Machine-learning estimates, not calculations

We ran ML-estimated r2SCAN+rVV10 on trigonal TiTe2(0001)/tetragonal MoO2(100) and found that its work of separation per unit area is 0.34 J/m2.

We ran ML-estimated r2SCAN+rVV10 on Pm-3n Mo3Ga(100) on Fm-3m TaN(100) and found that its work of separation per unit area is 3.35 J/m2.

We ran ML-estimated r2SCAN+rVV10 on orthorhombic FeAl6(100)/cubic Pd16S7(110) and found that its work of separation per unit area is 3.63 J/m2.

When hexagonal NbN(10-10)/orthorhombic PdGe(011) is calculated with ML-estimated r2SCAN+rVV10, the work of separation per unit area is 1.21 J/m2.

We ran ML-estimated r2SCAN+rVV10 on I-4 Ti3Ge(101) on Pm-3m TmTl(110) and found that its work of separation per unit area is 2.5 J/m2.

We ran ML-estimated r2SCAN+rVV10 on K(110)/TiC(001) (remark: this method has passed no lab check, and failed one on pairs that react) and found that its interface separation energy is 0.66 J/m2.

When monoclinic MnPS3(001)/cubic SrS(100) is calculated with ML-estimated r2SCAN+rVV10, the work of separation per unit area is 0.32 J/m2.

When P4/mmm NbIr(110) on Cmcm NbB(111) is calculated with ML-estimated r2SCAN+rVV10, the work of separation per unit area is 5.47 J/m2.

We ran ML-estimated r2SCAN+rVV10 on I41md NbP(101) on Pm-3m CsBr(110) (remark: this method failed a lab check: work of separation) and found that its work of separation per unit area is 0.62 J/m2.

When Ta(110) on MoO2(−101) (tugarinovite structure) is calculated with ML-estimated r2SCAN+rVV10 (remark: this method has passed no lab check, and failed one on pairs that react), the interface separation energy is 3.95 J/m2.

When cubic Ir(100)/fcc Au(111) is calculated with ML-estimated r2SCAN+rVV10, the work of separation per unit area is 3.39 J/m2.

When hexagonal LaZn5(10-10)/hexagonal TaB2(0001) is calculated with ML-estimated r2SCAN+rVV10, the work of separation per unit area is 3.57 J/m2.

When Pm-3m PrHg(111) on P42/nmc Nb4O5(100) is calculated with ML-estimated r2SCAN+rVV10, the work of separation per unit area is 2.77 J/m2.

When Fm-3m Al(111) on R-3 MgTiO3(0001) is calculated with ML-estimated r2SCAN+rVV10 (remark: this method failed a lab check: work of separation), the work of separation per unit area is 1.35 J/m2.

When orthorhombic Ca2Ge(001)/orthorhombic BaCl2(001) is calculated with ML-estimated r2SCAN+rVV10, the work of separation per unit area is 0.97 J/m2.

When monoclinic Y2GeO5(10-1)/rhombohedral BaNiF6(11-20) is calculated with ML-estimated r2SCAN+rVV10, the work of separation per unit area is 0.92 J/m2.

When tetragonal BaSe3(001)/tetragonal WO3(001) is calculated with ML-estimated r2SCAN+rVV10, the work of separation per unit area is 0.65 J/m2.

When CuAu(101)/CaO(110) is calculated with ML-estimated r2SCAN+rVV10 (remark: this method failed a lab check: a work of adhesion's change between two substrates), the interface separation energy is 1.51 J/m2.

When tetragonal PtS(001)/monoclinic BiVO4(010) is calculated with ML-estimated r2SCAN+rVV10, the work of separation per unit area is 0.44 J/m2.

When rhombohedral Ca2AsI(0001)/rhombohedral B(10-11) is calculated with ML-estimated r2SCAN+rVV10, the work of separation per unit area is 0.54 J/m2.

We ran ML-estimated r2SCAN+rVV10 on orthorhombic RuP2(010)/cuprite Cu2O(111) and found that its work of separation per unit area is 1.98 J/m2.

When CoAl(110)/NiGe(011) is calculated with ML-estimated r2SCAN+rVV10 (remark: this method has passed no lab check, and failed one on pairs that react), the interface separation energy is 2.65 J/m2.

We ran ML-estimated r2SCAN+rVV10 on hexagonal Mo2GaC(10-12)/cubic ScSb(100) and found that its work of separation per unit area is 1.76 J/m2.

When fcc Au(100)/orthorhombic SrCaSi(001) is calculated with ML-estimated r2SCAN+rVV10 (remark: this method failed a lab check: work of separation), the work of separation per unit area is 2.3 J/m2.

We ran ML-estimated r2SCAN+rVV10 on Fm-3m Rh(100) on Fdd2 PdF4(110) (remark: this method failed a lab check: work of separation) and found that its work of separation per unit area is 2.47 J/m2.

When Cmcm BaPd(111) on Pnma TiB(001) is calculated with ML-estimated r2SCAN+rVV10, the work of separation per unit area is 2.28 J/m2.

We ran ML-estimated r2SCAN+rVV10 on orthorhombic YSi(001)/hexagonal Si3N4(10-10) (remark: this method failed a lab check: work of separation) and found that its work of separation per unit area is 2.42 J/m2.

We ran ML-estimated r2SCAN+rVV10 on P21/m MoTe2(001) on P42/nmc HfO2(100) (remark: this method failed a lab check: work of separation) and found that its work of separation per unit area is 0.44 J/m2.

We ran ML-estimated r2SCAN+rVV10 on Fm-3m CoSi2(110) on Im-3m Fe(100) and found that its work of separation per unit area is 4.16 J/m2.

When orthorhombic FeB(210)/hexagonal Tb(10-10) is calculated with ML-estimated r2SCAN+rVV10, the work of separation per unit area is 3.6 J/m2.

When hexagonal BaAg5(0001)/orthorhombic AuSn4(001) is calculated with ML-estimated r2SCAN+rVV10, the work of separation per unit area is 1.27 J/m2.

When orthorhombic Au2O3(110)/cubic ZnSe(110) is calculated with ML-estimated r2SCAN+rVV10, the work of separation per unit area is 1.84 J/m2.